Machine-learning estimates, not calculations

Compound	Method	Remark	Result
SrAs(10-10)/BaAgSb(0001) junction	ML-r2SCAN+rVV10	-	separation work 0.7 J m⁻²
Ta(110)/Ni(111) junction	ML-r2SCAN+rVV10	-	separation work 5.2 J m⁻²
NbB2(0001)/NaInS2(10-14) junction	ML-r2SCAN+rVV10	this method failed a lab check: work of separation	separation work 2.5 J m⁻²
CoSn2(100)/Ni3C(01-12) junction	ML-r2SCAN+rVV10	-	separation work 3.1 J m⁻²
CoAl(111)/Zr5Te6(10-10) junction	ML-r2SCAN+rVV10	-	separation work 3.3 J m⁻²
ZnO(11−20) (wurtzite type) with a Cu(111) overlayer	ML-r2SCAN+rVV10	this method failed a lab check: a work of adhesion's change between two substrates	ideal work of separation (W_sep) 1.4 J m⁻²
N-terminated TaN(0001) (tungsten carbide structure) with a Re(0001) overlayer	ML-r2SCAN+rVV10	this method has passed no lab check, and failed one on pairs that react	ideal work of separation (W_sep) 4.6 J m⁻²
HfSe3(10-1)/rhombohedral LaAlO3(10-14) junction	ML-r2SCAN+rVV10	-	separation work 0.6 J m⁻²
Pd3S(110)/Ta(100) junction	ML-r2SCAN+rVV10	-	separation work 5 J m⁻²
Ti3Ge(101)/CaNb2O6(100) junction	ML-r2SCAN+rVV10	this method failed a lab check: work of separation	separation work 1.4 J m⁻²
Ta2B(101)/Ca(100) junction	ML-r2SCAN+rVV10	-	separation work 2.3 J m⁻²
1T'-MoTe2(001)/SrSn(111) junction	ML-r2SCAN+rVV10	-	separation work 0.7 J m⁻²
Fd-3m NdPt2(110) on Pm-3m LaZn(110)	ML-r2SCAN+rVV10	-	separation work 2.9 J m⁻²
HoRh(110)/CuInSe2(110) junction	ML-r2SCAN+rVV10	this method failed a lab check: work of separation	separation work 1.9 J m⁻²
I4/mcm W5Si3(110) on Pm-3n V3Sb(110)	ML-r2SCAN+rVV10	-	separation work 5.7 J m⁻²
BaS(100)/SrS2(001) junction	ML-r2SCAN+rVV10	-	separation work 0.4 J m⁻²
P63/mmc PtSn(10-10) on P-3m1 CaCd2P2(10-11)	ML-r2SCAN+rVV10	this method failed a lab check: work of separation	separation work 1 J m⁻²
CuAu3(111)/MoP2(010) junction	ML-r2SCAN+rVV10	-	separation work 1.8 J m⁻²
LiAlSi(100)/InGaAs2(001) [zincblende (100)] junction	ML-r2SCAN+rVV10	-	separation work 2.6 J m⁻²
InGaSb2(112) [zincblende (110)]/tetragonal ZrO2(100) junction	ML-r2SCAN+rVV10	-	separation work 0.7 J m⁻²
Pm-3m HfRu(100) on P63/mmc TiSe(10-10)	ML-r2SCAN+rVV10	-	separation work 2.8 J m⁻²
Cu(110)/ZrS2(0001) junction	ML-r2SCAN+rVV10	this method failed a lab check: work of separation	separation work 1.2 J m⁻²
Bi4Se3(0001)/AgScSe2(10-12) junction	ML-r2SCAN+rVV10	this method failed a lab check: work of separation	separation work 0.4 J m⁻²
AuSn(10-11)/AlP(110) junction	ML-r2SCAN+rVV10	this method failed a lab check: work of separation	separation work 1.1 J m⁻²